# Approximate values from a learned model for materials that may not exist (not simulated directly)

| crystal | space group | case | functional | remark | transition level ε(-1/0) measured from the VBM [eV] |
|---|---|---|---|---|---|
| F7 Ge1 Tl3 | P4/mbm | v_Ge | ML-HSE | further charges may be stable | 1.13 |
| CoVSe3 | Ama2 | V vacancy | ML-HSE | further charges may be stable | 0.41 |
| ZnBe3Se4 | P-43m | Li on Be's site | ML-HSE | further charges may be stable | 0.19 |
| Ag1 Ga1 Se2 | I-42d | Co_Ga | ML-HSE | further charges may be stable | 0.11 |
| Ga1 Ge1 Se1 | P3m1 | Mg_Ga | ML-HSE | further charges may be stable | 0.05 |
| Ag1 Sc1 Se4 Zn2 | I-42m | Ag_Zn | ML-HSE | further charges may be stable | 0.45 |
| Cu2 Mg1 Se4 Sn1 | I-42m | v_Cu | ML-r2SCAN+rVV10 with HSE06 band edges | further charges may be stable | 0.04 |
| Hf2 Mg1 O10 P2 | P21/c | N_O | ML-r2SCAN with HSE06 band edges | further charges may be stable | 2.48 |
| NaCuZnGeTe4 | I-4 | Bi on Te's site | ML-r2SCAN+rVV10 with HSE06 band edges | further charges may be stable | 0.42 |
| MgCdTe2 | P3m1 | Co on Mg's site | ML-r2SCAN+rVV10 with HSE06 band edges | further charges may be stable | 1.76 |
| Ga2 Mg1 N4 Si1 | I-42m | C_N | ML-HSE | further charges may be stable | 1.96 |
| YZnPS | P4/nmm | N on S's site | ML-HSE | further charges may be stable | 0.00 |
| C2 N3 Pt1 | Cmcm | Cd_Pt | ML-DD-RSH-CAM | further charges may be stable | 2.69 |
| Fe1 Se2 | Pnnm | Sb_Se | ML-r2SCAN with HSE06 band edges | further charges may be stable | 0.67 |
| B2 Ba6 Mn3 Np3 S21 | P-1 | Ni_Mn | ML-HSE | further charges may be stable | 0.88 |
| As2 Cs1 Mg4 Sb1 | P4/mmm | Cs_Sb | ML-HSE | further charges may be stable | 1.14 |
| SrLaMgTaO6 | Pc | O vacancy | ML-HSE | further charges may be stable | 5.23 |
| Ca1 In2 Se4 | Cccm | In_Ca | ML-r2SCAN with HSE06 band edges | further charges may be stable | 1.20 |
| Li3 S4 Ta1 | I-43m | H_i | ML-DD-RSH-CAM | further charges may be stable | 2.78 |
| BiSbTe3 | R3m | Pb on Bi's site | ML-r2SCAN+rVV10 with HSE06 band edges | further charges may be stable | 0.00 |
| Cd1 Mg1 O2 | R3m | v_O | ML-HSE | further charges may be stable | 2.90 |
| Al4 Cd1 O7 | C2/c | O_i | ML-r2SCAN with HSE06 band edges | further charges may be stable | 2.54 |
| Ba1 O9 Pb3 Ti1 | P-6c2 | v_Pb | ML-r2SCAN with HSE06 band edges | further charges may be stable | 1.76 |
| Co1 Rb1 Rh1 Se3 | P21/m | v_Co | ML-DD-RSH-CAM | further charges may be stable | 0.87 |